Formula	Theory	Remark	Formation energy per atom (ΔEf) [eV atom⁻¹]
amorphous Al0.48Y0.24Si0.18Ti0.1O1.64	ML-r²SCAN	a learned potential made the glass	-3.27